Crystal	Space group	System	Method	Remark	Result
In0.9375Ga0.0625As/In0.625Al0.375Sb on GaSb(001)	-	-	ML-HSE06+SOC	this method failed a lab check	ΔEv (In0.9375Ga0.0625As relative to In0.625Al0.375Sb) -0.62 eV
LaRh2Si2	I4/mmm	interchange of one Rh atom and one Si atom, charge: 0	ML-r2SCAN meta-GGA	-	site-exchange energy for two neighboring atoms 2.68 eV
CaZrS3	C2/m	-	ML-r2SCAN+rVV10	-	rigidity modulus 32.0 GPa
glassy Ni52Co32Zn12Ir4 (at.%)	-	-	ML-r2SCAN meta-GGA	a learned potential made the glass	per-atom formation energy 0.06 eV atom⁻¹